The numbers that follow are not calculations or measurements: all are machine-learned estimates of what the specified method would give. Some random noise has been added.

We report the surrogate r2SCAN+rVV10 work of adhesion (energy per area to part the interface into relaxed surfaces, leaving the impurity where the energy is lower) for K(110) on Sc-ended aluminium diboride-type ScB2(0001) with a sheet density of 2.7e14 N atoms per cm² between them (remark: this method has passed no lab check, and failed one on pairs that react) as about 1.1 J/m2.
Evaluating the separation energy per unit area (after relaxation, impurity kept on the side that minimizes the energy) for the Cr(110)-on-sinoite-type Si2N2O(010) interface carrying 7.0e14 P atoms per square centimetre (remark: not checked against measurements) with surrogate r2SCAN gives 1.13 J/m2.
Here the work of separation (relaxed, with the impurity staying on whichever surface gives the lower energy) for Sr(111) deposited over N at 10.3 atoms per nm² on W-ended tungsten carbide-type WC(0001) (remark: this method has passed no lab check, and failed one on pairs that react) is given by surrogate r2SCAN+rVV10 as about 2.90 J/m2.
The table lists the surrogate r2SCAN relaxed separation work for Rh(001) bonded to Sc2O3(110) (bixbyite structure) with Cl impurities at 7.3e14 cm⁻² in between (remark: not checked against measurements) as about 0.35 J/m2.
[surrogate r2SCAN+rVV10] The relaxed work of separation for the Sn(100)-on-Ti-ended 312 MAX-type Ti3SiC2(0001) interface carrying 12.3 atoms/nm² of O (remark: this method has passed no lab check, and failed one on pairs that react) is 0.73 J/m2.
The surrogate r2SCAN number for the relaxed adhesion energy (work per area to split the interface, minimized over which surface keeps the impurity) of the interface between Re(0001) and zircon-type YVO4(100) containing 4.5e14 atoms/cm² of B (remark: not checked against measurements) is 0.88 J/m².
[surrogate r2SCAN] The relaxed interfacial work of separation for an interface holding a sheet density of 1.3e15 H atoms per cm² between Cd(0001) and B-ended aluminium diboride-type ZrB2(0001) (remark: not checked against measurements) is about 0.1 J/m2.
The surrogate r2SCAN functional places the film-substrate work of separation (including relaxation, with the impurity remaining on the surface where it is more stable) for the Ni(001)-on-Mg-ended KMgF3(001) (cubic perovskite structure) interface carrying F impurities at 8.9e14 cm⁻² (remark: not checked against measurements) at 0.4 J/m².
Our surrogate r2SCAN+rVV10 estimate of the relaxed work of adhesion for Bi(0001) on W-ended CuAl2-type W2B(001) with a sheet density of 1.4e15 Zr atoms per cm² where the two meet (remark: this method has passed no lab check, and failed one on pairs that react) is 3.22 J/m².
This section concerns Pd(111) bonded to wurtzite-type ZnO(10-10) with 9.9 atoms/nm² of Cl in between (remark: this method failed a lab check: a work of adhesion's change between two substrates), whose relaxed work of adhesion in surrogate r2SCAN+rVV10 is 0.6 J/m².
Applied to an overlayer of In(101) on C-ended WC(0001) (tungsten carbide structure) with an amount of S equivalent to 0.43 ML at the buried interface (remark: not checked against measurements), surrogate r2SCAN gives the relaxed adhesion energy (work per area to split the interface, minimized over which surface keeps the impurity) as 1.7 J/m².
As for the Sc(0001)/VB(111) (CrB structure) junction incorporating 5.7 atoms of F per square nanometre (remark: this method has passed no lab check, and failed one on pairs that react), the interfacial work of separation (both surfaces relaxed, impurity retained by the one that binds it more strongly) with surrogate r2SCAN+rVV10 comes out at 2.9 J/m2.
The surrogate r2SCAN+rVV10 data give the interfacial work of separation for the Ta(110)/Fe2P-type Pd2Si(10-11) boundary decorated with an amount of O equivalent to 0.82 ML (remark: this method has passed no lab check, and failed one on pairs that react) as 1.16 J/m2.
Checked the surrogate r2SCAN relaxed adhesion energy (work per area to split the interface, minimized over which surface keeps the impurity) for the Ir(001)/ruthenium diboride-type RuB2(110) interface with O at 0.92 monolayer coverage (remark: not checked against measurements) and got 0.4 J/m2.
With the surrogate r2SCAN functional, the relaxed adhesion energy (work per area to split the interface, minimized over which surface keeps the impurity) for the Cu(001)-on-pseudobrookite-type Ta3N5(110) interface carrying 8.9 atoms of B per square nanometre (remark: not checked against measurements) works out to 1.3 J/m².
When the Rh(111)/X1 oxyorthosilicate-type La2SiO5(100) interface with 9.5 atoms/nm² of Cl (remark: this method failed a lab check: a work of adhesion's change between two substrates) is treated with surrogate r2SCAN+rVV10, the relaxed work of separation (impurity left on the energetically preferred surface) is about 0.66 J/m².
